Properties predicted by machine learning for real and hypothetical materials (not calculations)

Formula; Space group; Method; Effective mass of electrons [m_e]
NaLaSrH6; P3; ML-r²SCAN; 1.20
K3H(CO3); I-43m; ML-r²SCAN; 0.79
Cu2BeO4; I41/amd; ML-r2SCAN+U; 1.27
MoW3Po4Se4; P-6m2; ML-r2SCAN+rVV10; 0.42
HfGeTe3; Pnma; ML-r2SCAN+rVV10; 0.49
Ca2ZnTeO6; Pnnm; ML-r2SCAN+U; 0.43
DyLiCs2Sb2; Ibam; ML-r2SCAN+rVV10; 0.94
Tl3Ti2Rb3Cl12; Cmm2; ML-r2SCAN+U; 12.8
C17H16N2Mo3; P-1; ML-r2SCAN+rVV10; 8.3
ScAgSrS3; Pnma; ML-r2SCAN+rVV10; 1.05
ordered In1.75Al0.25Se5; Cm; ML-r2SCAN+rVV10; 0.41
Mn5Pb3Sb2O16; P2_1; ML-r2SCAN+U; 2.40
GaAuZn3S5; P1; ML-r2SCAN+rVV10; 0.199
NpUMg2O6; P-1; ML-r2SCAN+U; 4.2
BiInSb6Te12; P6_3mc; ML-r2SCAN+rVV10; 0.28
Bi2CeK3S6; C2/m; ML-r²SCAN; 1.19
AlIn2LaS6; C2/c; ML-r2SCAN+rVV10; 0.78
C24H20O10S2; P-1; ML-r2SCAN+rVV10; 6.1
K5Te3; I4/m; ML-r2SCAN+rVV10; 0.37
Fe2CuO7S; C2/c; ML-r²SCAN; 10.9
Ag2NiMn3CaF15; P1; ML-r2SCAN+U; 5.8
C22Cl30N4S12Cd3; P-1; ML-r2SCAN+rVV10; 9.2
C14O12F2Se2; C2/c; ML-r2SCAN+rVV10; 4.2
Os2TlNa3O8; P-3m1; ML-r²SCAN; 5.7
Ag2NaCsI4; I222; ML-r2SCAN+rVV10; 0.41
Au2MgF8; C2; ML-r2SCAN+U+rVV10; 3.3
Sn2Ra3O7; Fmm2; ML-r²SCAN; 0.31
NiLi2F5; C2/c; ML-r2SCAN+U; 13.9
ZnSe2O4; P21; ML-r2SCAN+U; 1.84
FeSnSb3Rh3S12; R3; ML-r²SCAN; 1.71
Al2LiO2N; Cmc2_1; ML-r²SCAN; 0.44
MnNa6Te4; P6_3mc; ML-r2SCAN+rVV10; 0.34